| compound | space group | system | theory | remark | result |
|---|---|---|---|---|---|
| C13H10Br2O3 | P-1 | - | ML-r²SCAN+rVV10 | - | effective mass of electrons 7 m_e |
| MgMoN2 | P63/mmc | Nb on Mo's site | ML-HSE06 hybrid DFT | further charges may be stable | (0/1-) acceptor level above the valence band 0.0 eV |
| MnSb/diamond (001) metal-semiconductor junction | - | - | ML-r²SCAN with HSE06 band edges | this method failed a lab check | n-SBH 4.2 eV |
| K9BSb3AsSe13 | No. 123 | - | ML-r²SCAN+rVV10 | - | formation energy -0.9 eV/atom |